Machine-learning estimates for real and hypothetical materials (not first-principles results):

ML-r2SCAN and r2SCAN+rVV10 run on NbO₇PbSeTa [P2₁/c] finished: static dielectric constant = 40.4
ML-r2SCAN+rVV10 run on melt-quenched amorphous Ge–Te–S (47 at.% Ge, 39 at.% Te and 14 at.% S) (remark: a learned potential made the glass) finished: mass per unit volume = 5.08 g cm⁻³
ML-r2SCAN+rVV10 run on IrPt₂Sb₄Te₂ [P4/nmm] finished: predicted E_g = 0.00 eV
ML-r2SCAN run on Mg₂S₆TiZr [Pc] finished: high-frequency dielectric constant ε_∞ (r2SCAN) = 9.3